Surrogate-model predictions

formula & theory & remark & W$_{sep}$ [J/m^2] \\
\hline
film of ZrRu(100) (Pm$\bar{3}$m) on InP(100) (F$\bar{4}$3m) & surrogate r2SCAN+rVV10 & this method failed a lab check: work of separation & 3.49 \\
P6/mmm YGa2(10-11) on I-42d ZnCN2(110) & surrogate r2SCAN+rVV10 & this method failed a lab check: work of separation & 0.84 \\
film of Cu$_{2}$GeTe$_{3}$(010) (Imm2) on BaCu$_{2}$O$_{2}$(001) (I4$_{1}$/amd) & surrogate r2SCAN+rVV10 & this method failed a lab check: work of separation & 0.82 \\
film of Pd$_{7}$Se$_{4}$(110) (P2$_{1}$2$_{1}$2) on Cu(100) (Fm$\bar{3}$m) & surrogate r2SCAN+rVV10 & - & 2.62 \\
Pm-3m YbIn(110) on Fm-3m Pb(100) & surrogate r2SCAN+rVV10 & - & 1.23 \\
film of Sn(101) (I4$_{1}$/amd) on ZnSe(110) (F$\bar{4}$3m) & surrogate r2SCAN+rVV10 & this method failed a lab check: work of separation & 0.47 \\
film of Mo$_{3}$Ge(111) (Pm$\bar{3}$n) on Mg(10$\bar{1}$0) (P6$_{3}$/mmc) & surrogate r2SCAN+rVV10 & - & 2.57 \\
film of CaIn$_{2}$P$_{2}$(10$\bar{1}$0) (P6$_{3}$/mmc) on TlBiS$_{2}$(10$\bar{1}$4) (R$\bar{3}$m) & surrogate r2SCAN+rVV10 & - & 0.7 \\
film of ZrTe(10$\bar{1}$0) (P$\bar{6}$m2) on Mg$_{2}$V$_{2}$O$_{7}$(001) (P$\bar{1}$) & surrogate r2SCAN+rVV10 & this method failed a lab check: work of separation & 0.37 \\
film of BaTiO$_{3}$(100) (P4mm) on PbTiO$_{3}$(100) (Pm$\bar{3}$m) & surrogate r2SCAN+rVV10 & - & 2.45 \\
P63/m Nb3Se4(11-20) on Fm-3m Co2FeAl(111) & surrogate r2SCAN+rVV10 & - & 2.06 \\
film of Y$_{2}$C(10$\bar{1}$4) (R$\bar{3}$m) on SrSiO$_{3}$(100) (C2/c) & surrogate r2SCAN+rVV10 & this method failed a lab check: work of separation & 1.05 \\
film of Ti$_{3}$AlN(100) (Pm$\bar{3}$m) on WC(10$\bar{1}$1) (P$\bar{6}$m2) & surrogate r2SCAN+rVV10 & - & 4.08 \\
Fm-3m HfB12(110) on P6/mmm FeSn(10-10) & surrogate r2SCAN+rVV10 & - & 2.62 \\
Pm-3m ThRh3(111) on R-3c TeO3(0001) & surrogate r2SCAN+rVV10 & this method failed a lab check: work of separation & 4.09 \\
film of Nb$_{3}$Si$_{2}$(110) (P4/mbm) on Co$_{2}$FeAl(110) (Fm$\bar{3}$m) & surrogate r2SCAN+rVV10 & - & 4.2 \\
Fm-3m VN(100) on P-3m1 La2O3(0001) & surrogate r2SCAN+rVV10 & this method failed a lab check: work of separation & 0.92 \\
film of PdSi(101) (Pnma) on AgAlS$_{2}$(110) (I$\bar{4}$2d) & surrogate r2SCAN+rVV10 & this method failed a lab check: work of separation & 1.05 \\
I41/amd YSi2(101) on Fm-3m Al(110) & surrogate r2SCAN+rVV10 & - & 1.76 \\
film of TaO$_{2}$(100) (P4$_{2}$/mnm) on Nb$_{3}$Se$_{4}$(10$\bar{1}$0) (P6$_{3}$/m) & surrogate r2SCAN+rVV10 & - & 1.04 \\
P4mm BaTiO3(100) on P4/mmm K2PdCl4(111) & surrogate r2SCAN+rVV10 & - & 0.37 \\
film of HfB$_{2}$(10$\bar{1}$1) (P6/mmm) on YB$_{2}$(10$\bar{1}$1) (P6/mmm) & surrogate r2SCAN+rVV10 & - & 2.76 \\
film of LaSn$_{3}$(111) (Pm$\bar{3}$m) on MoO$_{2}$(100) (P2$_{1}$/c) & surrogate r2SCAN+rVV10 & - & 1.07 \\
Fm-3m Co(111) on P-3m1 Ti2O(0001) & surrogate r2SCAN+rVV10 & - & 5.47 \\